Estimated by a model fitted to DFT

When Mg_{In}-O_{In} in bixbyite In2O3 [Ia-3, no. 206] is calculated with ML-predicted HSE06, the association energy for Mg_{In}[0] + O_{In}[2+] -> (Mg_{In}–O_{In})[2+] (positive = bound) is 1.01 eV.
When Ag_{Si}-Li_{i} in Si is calculated with ML-predicted HSE06 (remark: shallow levels aren't counted), the transition level ε(2-/-) measured down from the CBM is 0.02 eV.
When H_{i}-Ni_{i} in AlN is calculated with estimated HSE06 (remark: shallow levels aren't counted), the transition level ε(2+/3+) measured from the VBM is 0.53 eV.
We ran ML-estimated HSE06 on Be_{i}-Mn_{i} in monoclinic HfO2 (remark: shallow levels aren't counted) and found that its transition level ε(-/+) measured down from the CBM is 0.99 eV.